Surrogate-model predictions

Task: estimate the surrogate r²SCAN+rVV10 result for PtGe₂ (010) [Pnnm] on CuAu (001) [P4/mmm].
Answer: ideal work of separation 2.74 J m-2